| crystal | theory | n-type Schottky barrier height [eV] |
|---|---|---|
| CaTiO₃(100)/In(101) interface | ML-r2SCAN+rVV10 with HSE06 band edges | 0.1 |